Surrogate-model predictions for possibly hypothetical materials:

amorphous Mg81Pd19 oxide by ML-r²SCAN with HSE06's shift (remark: a learned potential made the glass; this method failed a lab check) → estimated Tauc gap 3.47 eV
amorphous Sb12Li10Te61Se17 by ML-r²SCAN with HSE06's shift (remark: a learned potential made the glass; this method failed a lab check) → estimated Tauc gap 0.67 eV
melt-quenched amorphous Al0.41La0.36Hf0.23O1.62 by ML-r²SCAN with HSE06's shift (remark: a learned potential made the glass; this method failed a lab check) → estimated Tauc gap 5.72 eV
amorphous La69Al16Ni10Hf5 oxide by ML-r²SCAN with HSE06's shift (remark: a learned potential made the glass; this method failed a lab check) → estimated Tauc gap 4.63 eV
melt-quenched amorphous Ti0.67Zr0.33O2 by ML-r²SCAN with HSE06's shift (remark: a learned potential made the glass; this method failed a lab check) → estimated Tauc gap 4.13 eV
amorphous Zr58Si25Ca17 oxide by ML-r²SCAN with HSE06's shift (remark: a learned potential made the glass; this method failed a lab check) → estimated Tauc gap 5.40 eV
melt-quenched amorphous Al0.45Si0.34Hf0.21O1.78 by ML-r²SCAN with HSE06's shift (remark: a learned potential made the glass; this method failed a lab check) → estimated Tauc gap 6.10 eV
melt-quenched amorphous Hf0.16Se0.77S0.07 by ML-r²SCAN with HSE06's shift (remark: a learned potential made the glass; this method failed a lab check) → estimated Tauc gap 1.57 eV
melt-quenched amorphous Sr0.56Al0.35Ca0.09O1.18 by ML-r²SCAN with HSE06's shift (remark: a learned potential made the glass; this method failed a lab check) → estimated Tauc gap 4.58 eV
melt-quenched amorphous Ge0.17Sb0.18Se0.65 by ML-r²SCAN with HSE06's shift (remark: a learned potential made the glass; this method failed a lab check) → estimated Tauc gap 1.59 eV
melt-quenched amorphous silicon yttrium aluminum oxynitride (Y/(Si+Y+Al) = 0.14, Al/(Si+Y+Al) = 0.03, N/(N+O) = 0.19) by ML-r²SCAN with HSE06's shift (remark: a learned potential made the glass; this method failed a lab check) → estimated Tauc gap 5.49 eV
melt-quenched amorphous P0.57Te0.08S0.35 by ML-r²SCAN with HSE06's shift (remark: a learned potential made the glass; this method failed a lab check) → estimated Tauc gap 1.59 eV
melt-quenched amorphous aluminum hafnium oxynitride (Hf/(Al+Hf) = 0.13, N/(N+O) = 0.11) by ML-r²SCAN with HSE06's shift (remark: a learned potential made the glass; this method failed a lab check) → estimated Tauc gap 5.15 eV
melt-quenched amorphous zirconium lanthanum oxynitride (La/(Zr+La) = 0.03, N/(N+O) = 0.2) by ML-r²SCAN with HSE06's shift (remark: a learned potential made the glass; this method failed a lab check) → estimated Tauc gap 3.61 eV
melt-quenched amorphous Hf0.22Nb0.06Ge0.19Se0.53 by ML-r²SCAN with HSE06's shift (remark: a learned potential made the glass; this method failed a lab check) → estimated Tauc gap 1.76 eV
melt-quenched amorphous Ge0.27Sb0.21Te0.52 by ML-r²SCAN with HSE06's shift (remark: a learned potential made the glass; this method failed a lab check) → estimated Tauc gap 0.47 eV
melt-quenched amorphous Al0.59Ti0.26Li0.15O1.48 by ML-r²SCAN with HSE06's shift (remark: a learned potential made the glass; this method failed a lab check) → estimated Tauc gap 4.46 eV
a-SiO$_2$-P$_2$O$_5$-B$_2$O$_3$ (molar ratio 81.7:13.6:4.7) by ML-r²SCAN with HSE06's shift (remark: a learned potential made the glass; this method failed a lab check) → estimated Tauc gap 7.85 eV
melt-quenched amorphous Hf0.4Sn0.31Zr0.18Y0.11O1.94 by ML-r²SCAN with HSE06's shift (remark: a learned potential made the glass; this method failed a lab check) → estimated Tauc gap 4.38 eV
amorphous Al78La22 oxynitride with 47% N by ML-r²SCAN with HSE06's shift (remark: a learned potential made the glass; this method failed a lab check) → estimated Tauc gap 4.13 eV
melt-quenched amorphous silicon lanthanum oxynitride (La/(Si+La) = 0.3, N/(N+O) = 0.85) by ML-r²SCAN with HSE06's shift (remark: a learned potential made the glass; this method failed a lab check) → estimated Tauc gap 3.88 eV
melt-quenched amorphous Bi0.63Mg0.37O1.32 by ML-r²SCAN with HSE06's shift (remark: a learned potential made the glass; this method failed a lab check) → estimated Tauc gap 3.14 eV
melt-quenched amorphous Te0.72Ta0.28O2.14 by ML-r²SCAN with HSE06's shift (remark: a learned potential made the glass; this method failed a lab check) → estimated Tauc gap 3.70 eV
melt-quenched amorphous Si0.92B0.08O1.96 by ML-r²SCAN with HSE06's shift (remark: a learned potential made the glass; this method failed a lab check) → estimated Tauc gap 8.18 eV
melt-quenched amorphous In0.3Ag0.2Sb0.45Te0.05 by ML-r²SCAN with HSE06's shift (remark: a learned potential made the glass; this method failed a lab check) → estimated Tauc gap 0.27 eV
melt-quenched amorphous Ge0.38Te0.5S0.12 by ML-r²SCAN with HSE06's shift (remark: a learned potential made the glass; this method failed a lab check) → estimated Tauc gap 0.52 eV
a-Zr0.42Fe0.42As0.16 by ML-r²SCAN with HSE06's shift (remark: a learned potential made the glass; this method failed a lab check) → estimated Tauc gap 2.90 eV
melt-quenched amorphous Mg0.66Al0.24W0.1O1.32 by ML-r²SCAN with HSE06's shift (remark: a learned potential made the glass; this method failed a lab check) → estimated Tauc gap 4.54 eV
melt-quenched amorphous Si0.26Sb0.31Se0.43 by ML-r²SCAN with HSE06's shift (remark: a learned potential made the glass; this method failed a lab check) → estimated Tauc gap 1.00 eV
melt-quenched amorphous W0.44Ga0.13Se0.43 by ML-r²SCAN with HSE06's shift (remark: a learned potential made the glass; this method failed a lab check) → estimated Tauc gap 1.97 eV
melt-quenched amorphous Ge0.3Te0.39S0.31 by ML-r²SCAN with HSE06's shift (remark: a learned potential made the glass; this method failed a lab check) → estimated Tauc gap 0.82 eV
melt-quenched amorphous Y0.73Nb0.27O1.77 by ML-r²SCAN with HSE06's shift (remark: a learned potential made the glass; this method failed a lab check) → estimated Tauc gap 4.58 eV